Na2PdSe2 [Immm], calculated at 300 K; ML-r2SCAN+rVV10; κL (isotopically pure) 3.3 W m-1 K-1
BiOI(001) covered by Bi2SiO5(100); ML-r2SCAN+rVV10 (remark: this method failed a lab check); work of separation (WoS) 0.30 J/m^2
MnGa4SiAs4Se4(021) surface [P2], from the bulk band edges; ML-r2SCAN; E_vac − E_VBM 5.43 eV
Ni(111) in contact with OsB2(110) (ruthenium diboride structure); ML-r2SCAN+rVV10 (remark: this method failed a lab check); interfacial cleavage energy 4.34 J/m^2
Mo3W gate on amorphous Al2O3; ML-r2SCAN (remark: a learned potential made the glass; this method failed a lab check); Φm,eff 3.97 eV
Hf(0001) on MgO(110) (rock salt structure); ML-r2SCAN+rVV10 with HSE06 band edges; electron injection barrier 2.21 eV
Sr3TiV2O9 [C2]; ML-HSE06; electronic dielectric constant 5.53
Ti3Zr gate on amorphous SiO2; ML-r2SCAN (remark: a learned potential made the glass); unrelaxed Wad 3.45 J/m^2
Y3Zr2Pa3Ga10SiGe2 [R-3m]; ML-r2SCAN; shear modulus μ 65 GPa
1L SnO contacted by Au(111); ML-r2SCAN+rVV10 with HSE06 band edges (remark: this method failed a lab check); electron injection barrier 1.49 eV
SeHfPtZn [F-43m]; ML-r2SCAN; E_form -0.70 eV per atom
Si(111) covered by Ga2Te5(100), coincidence cell 4; ML-r2SCAN+rVV10 (remark: this method failed a lab check); work of separation (WoS) 1.46 J/m^2
Ge4As2Te7(0001)/BiCuS2(100) stack; ML-r2SCAN+rVV10 with HSE06 band edges; VBO (Ge4As2Te7 − BiCuS2) 0.53 eV
KRb11Al4F24 [P1]; ML-r2SCAN; εs 6.9
Ag2HgGeTe2Se2 [C2], Te vacancy, growth conditions most conducive to defect formation; ML-r2SCAN+rVV10 with HSE06 band edges (remark: further charges may be stable); formation energy ΔEf with the Fermi level at the center of the bandgap 1.31 eV
Co(0001) in contact with V-terminated VB2(0001) (aluminium diboride structure); ML-r2SCAN+rVV10 (remark: this method failed a lab check); interfacial cleavage energy 5.30 J/m^2
Y5AsTe4 [I4/mmm]; ML-r2SCAN+rVV10; E_form -1.62 eV per atom
R-3m RbDyO2(10-14) on Fm-3m MgO(100); ML-r2SCAN+rVV10 with HSE06 band edges (remark: 4f levels left out); VBO (RbDyO2 − MgO) 0.29 eV
TiReO4 [P2/c]; ML-r2SCAN+rVV10; predicted band gap 0.53 eV
a-Ta–Zr–Al–O (21.4 at.% Ta, 6.6 at.% Zr, 2.1 at.% Al and 69.9 at.% O); ML-r2SCAN with HSE06's shift (remark: a learned potential made the glass; this method failed a lab check); predicted Tauc gap 4.74 eV
monolayer WSSe (Se side down) on Zn(10-10); ML-r2SCAN+rVV10 with HSE06 band edges (remark: this method failed a lab check); electron injection barrier 1.03 eV
NbV2Se4S2 [P3m1]; ML-HSE06; predicted band gap 0.00 eV
Ca3(CO3)2 [R-3c]; ML-r2SCAN; predicted band gap 5.05 eV
PtGeSe(010)/TeO3(01-12) stack; ML-r2SCAN+rVV10 with HSE06 band edges; VBO (PtGeSe − TeO3) 2.54 eV
La2P30Pd3 [P-6]; ML-PBEsol; shear modulus μ 32.5 GPa
K4VCl6 [P4/mnc]; ML-HSE06; predicted band gap 4.18 eV
SrRh2Zn5(100) surface [Immm]; ML-RPBE; ΔE_ads(OH) at the RPBE level -0.81 eV
Sr2ZrV4O9 [P4/mmm]; ML-r2SCAN; E_form -2.91 eV per atom
Hg2BeS3(100) surface [Cmc21]; an ML model of the study of adsorption in HSE06+D4 (starting from r2SCAN's structures); ΔE_S* (HSE06+D4) 0.94 eV
Ba3In2P4 [C2/c], Li interstitial, growth conditions most conducive to defect formation; ML-r2SCAN+rVV10 with HSE06 band edges (remark: further charges may be stable); formation energy ΔEf with the Fermi level at the center of the bandgap 0.63 eV
NbAg [P4/nmm]; ML-r2SCAN; E_form 0.10 eV per atom
hexagonal Co(10-10)/K2HgO2(001); ML-r2SCAN+rVV10 with HSE06 band edges (remark: this method failed a lab check); electron injection barrier 1.69 eV